Machine-learning estimates, not calculations

[ML-estimated r²SCAN+rVV10] I4/mcm KN3(100) on I41/amd CaCrO4(100): work per unit area to separate the interface into two free surfaces = 0.73 J/m^2
[ML-estimated r²SCAN+rVV10] rock-salt NiO(100) covered by B2 TbMg(100) (remark: this method failed a lab check: work of separation): work per unit area to separate the interface into two free surfaces = 2.14 J/m^2